Crystal, Functional, Remark, Conduction band offset (second layer relative to the first layer) [eV]
junction between In0.125Ga0.875As0.6875Sb0.3125 and Ga0.9375Al0.0625As grown on In0.25Al0.75As(001), ML-HSE06 + SOC, this method failed a lab check, 0.03
junction between In0.25Al0.0625Ga0.6875As and GaAs grown on GaAs(001), ML-HSE06 + SOC, this method failed a lab check, 0.18
junction between In0.75Ga0.25As0.75Sb0.25 and In0.0625Al0.1875Ga0.75As0.75Sb0.25 grown on GaAs(001), ML-HSE06 + SOC, this method failed a lab check, 0.60
Al0.5Ga0.5As/Al0.6875Ga0.3125As0.25P0.75 on InP(110), ML-HSE06 + SOC, this method failed a lab check, -0.11
Al0.9375Ga0.0625As0.75Sb0.25/InAs on GaSb(001), ML-HSE06 + SOC, this method failed a lab check, -0.90
In0.4375Ga0.5625As/In0.75Al0.25As0.75Sb0.25 on In0.05Ga0.95As(001), ML-HSE06 + SOC, this method failed a lab check, 0.16
junction between Ga0.8125In0.1875P and GaP0.0625As0.9375 grown on AlAs0.875Sb0.125(001), ML-HSE06 + SOC, this method failed a lab check, -0.19
junction between MgSe0.125S0.875 and Si0.03125Ge0.875Sn0.09375 grown on GaAs(110), ML-HSE06 + SOC, this method failed a lab check, -0.62